# Values estimated by a neural network for known or invented materials (not first-principles results)

When Te3WSe3SF16 (Pc) is calculated with ML-r2SCAN+rVV10 and r2SCAN, the highest e_31,f under substrate clamping is 0.241 C m⁻².
When Sr4Hf4O11 (Pm, monoclinic) is calculated with ML-r²SCAN, the highest e_31,f under substrate clamping is 0.64 C m⁻².
When CeCdAg6SeS5 (Pmn21, orthorhombic) is calculated with ML-r²SCAN, the highest e_31,f under substrate clamping is 0.59 C m⁻².
When Al2SeS2 (I41md, tetragonal) is calculated with ML-r²SCAN, the highest e_31,f under substrate clamping is 0.156 C m⁻².
We ran ML-r²SCAN on LiInTeS (I212121, orthorhombic) and found that its highest e_31,f under substrate clamping is 0.174 C m⁻².
We ran ML-r²SCAN on Li2B2SeS3 (R3c) and found that its highest e_31,f under substrate clamping is 0.212 C m⁻².
We ran ML-r²SCAN on La2OSH2 (P4mm) and found that its highest e_31,f under substrate clamping is 0.299 C m⁻².
When Ga2Se2S (R3m, rhombohedral) is calculated with ML-r2SCAN+rVV10 and r2SCAN, the highest e_31,f under substrate clamping is 0.172 C m⁻².
We ran ML-r2SCAN+U and HSE06 on FeAs(P2O7)2 (P1, triclinic) and found that its highest e_31,f under substrate clamping is 0.278 C m⁻².
We ran ML-r2SCAN+U and HSE06 on Gd5Mo2O12 (Pmn21) and found that its highest e_31,f under substrate clamping is 0.208 C m⁻².
When Ba4Ir4O11 (P1, triclinic) is calculated with ML-r²SCAN, the highest e_31,f under substrate clamping is 0.79 C m⁻².
When Ag3SiF7 (Cm, monoclinic) is calculated with ML-r²SCAN, the highest e_31,f under substrate clamping is 1.28 C m⁻².
When Li2InVTe4 (I-42m, tetragonal) is calculated with ML-r2SCAN+rVV10 and r2SCAN, the highest e_31,f under substrate clamping is 0.127 C m⁻².
When Cu3Ge5P6 (I-43m, cubic) is calculated with ML-r²SCAN, the highest e_31,f under substrate clamping is 0.136 C m⁻².
We ran ML-r²SCAN on AgAlTeS (I212121, orthorhombic) and found that its highest e_31,f under substrate clamping is 0.319 C m⁻².
When Ag2TiF6 (P-62m, hexagonal) is calculated with ML-r²SCAN, the highest e_31,f under substrate clamping is 0.68 C m⁻².
When luzonite-type In0.25Ga0.75N is calculated with ML-r²SCAN, the highest e_31,f under substrate clamping is 0.48 C m⁻².
We ran ML-r2SCAN+rVV10 and r2SCAN on Hg3Se2Br2 (I213, cubic) and found that its highest e_31,f under substrate clamping is 0.246 C m⁻².
We ran ML-r2SCAN+U and HSE06 on Sb2MgMnO6 (R3) and found that its highest e_31,f under substrate clamping is 1.02 C m⁻².
We ran ML-r2SCAN and PBEsol+U on Ca2MgAs2 (Cmc21, orthorhombic) and found that its highest e_31,f under substrate clamping is 0.67 C m⁻².
When MgSbF5 (Cc, monoclinic) is calculated with ML-r²SCAN, the highest e_31,f under substrate clamping is 0.48 C m⁻².
When Bi2Se2S (R3m, rhombohedral) is calculated with ML-r2SCAN+rVV10 and r2SCAN, the highest e_31,f under substrate clamping is 0.55 C m⁻².
We ran ML-r²SCAN on Li2BeSiSe4 (I-4) and found that its highest e_31,f under substrate clamping is 0.204 C m⁻².
When MgMnV4Sb2O11 (R3, rhombohedral) is calculated with ML-r2SCAN+U and HSE06, the highest e_31,f under substrate clamping is 0.90 C m⁻².